# Surrogate-model predictions for real and hypothetical materials (not calculations)

crystal; symmetry; theory; predicted band gap Eg [eV]
hexagonal ordered WAuSe1.5S1.5; P6_322; ML-DFT-HSE06; 1.34
monoclinic LaGeO2N; C2/c; ML-DFT-HSE06; 4.67
triclinic C9H15N5O3; P-1; ML-DFT-HSE06; 4.54
triclinic NiTiTaSe4; P1; ML-DFT-HSE06; 0.08
trigonal YFeTeO6; P-31c; ML-DFT-HSE06; 3.87
triclinic Ba6Zn4Cr6O19; P-1; ML-GW (G0W0@r2SCAN); 3.08
tetragonal MnCrMgO6; P4_2nm; ML-DFT-HSE06; 1.57
monoclinic LiSn2O3(OH)3; Cm; ML-DFT-HSE06; 4.65
tetragonal KBaPuO4; I4mm; ML-DFT-HSE06; 2.90
TiH2SeS; P3; ML-DFT-HSE06; 1.47
triclinic Ca3Mg3Si2GeS12; P-1; ML-DFT-HSE06; 3.62
triclinic Zn3Ga4O9; P-1; ML-DFT-HSE06; 3.56
trigonal CoAuN6; P-3m1; ML-DFT-HSE06; 2.16
trigonal MgPdPt2Si2; P-3m1; ML-DFT-HSE06; 0.00
HgSrS2; R3m; ML-HSE06+D3; 1.81
rhombohedral ordered AgGa0.4Al0.6O2; R-3m; ML-DD-r2SCANH with spin-orbit coupling; 2.90
triclinic ordered LiGa0.25In0.75TeSe; P1; ML-HSE06+D3; 2.48
cubic Y27PN26; Fm-3m; ML-DFT-HSE06; 0.78
PGaO5; Pnma; ML-DFT-HSE06; 5.19
LaCe3Y2N6; P-6m2; ML-DFT-HSE06; 0.00
Y3O3N; P63/mmc; ML-DFT-HSE06; 3.15
monoclinic Si3O4Br2H2; C2/c; ML-DFT-HSE06; 6.34
orthorhombic Cs2K5O2Br3; Amm2; ML-DFT-HSE06; 2.32
orthorhombic K2ZnOF2; Cmc2_1; ML-DD-r2SCANH with spin-orbit coupling; 6.59
orthorhombic K6SrHfNb2Te11; Pnma; ML-HSEsol; 1.44
triclinic Rb2Sc5AlGe2Te12; P-1; ML-DFT-HSE06; 1.64
monoclinic Ag2ScTe3; C2/m; ML-DFT-HSE06; 0.00
trigonal PtP2O6; P-31m; ML-GW (G0W0@HSE06); 4.89
Rb2ZrAg2Po4; C222; ML-DFT-HSE06; 1.62
rhombohedral BaTi4(PO4)6; R-3; an ML model of an optimally tuned hybrid with spin-orbit coupling; 5.91
cubic BaAu2F12; P-43m; ML-DFT-HSE06; 4.08
orthorhombic Mg3Ta2S8; Pbam; ML-DFT-HSE06; 1.71